a film of PdCu on Si(001), with P segregation was studied in ML-r2SCAN meta-GGA, where its interface energy equals -0.81 J/m².

Within ML-r2SCAN meta-GGA, a film of La4Rh3 on CdTe(001) is found to have an interface energy of -1.12 J/m².

Within ML-r2SCAN meta-GGA, WB on O-terminated diamond(111) is found to have an interface energy of -3.19 J/m².

BaGe on GaN(000-1) was studied in ML-r2SCAN meta-GGA, where its interface energy equals 1.22 J/m².

a film of Gd on AlP(001) was studied in ML-r2SCAN meta-GGA, where its interface energy equals -2.07 J/m².

Within ML-r2SCAN meta-GGA, a film of Hf2Ga3 on AlN(000-1) is found to have an interface energy of 2.07 J/m².

Within ML-r2SCAN meta-GGA, VB on InAlAs2(001) is found to have an interface energy of 2.18 J/m².

a film of InP3 on ZnO(10-10) was studied in ML-r2SCAN meta-GGA, where its interface energy equals 0.89 J/m².

Within ML-r2SCAN meta-GGA, YGe on ZnSe(001) is found to have an interface energy of -1.12 J/m².

Within ML-r2SCAN meta-GGA, a film of NbB on diamond(001) is found to have an interface energy of 4.54 J/m².

Within ML-r2SCAN meta-GGA, a film of Y3Ge5 on ZnO(0001) is found to have an interface energy of -3.96 J/m².

Within ML-r2SCAN meta-GGA, a film of CaBi2 on Si(110) is found to have an interface energy of 0.51 J/m².

Within ML-r2SCAN meta-GGA, a film of BaSi on CdS(0001) is found to have an interface energy of -2.07 J/m².

a film of Fe3Sn on AlAs(001) was studied in ML-r2SCAN meta-GGA, where its interface energy equals 1.97 J/m².

Within ML-r2SCAN meta-GGA, a film of Be5Au on ZnO(0001) is found to have an interface energy of -3.88 J/m².

Within ML-r2SCAN meta-GGA, VNi2Ga on 6H-SiC(000-1) is found to have an interface energy of 1.58 J/m².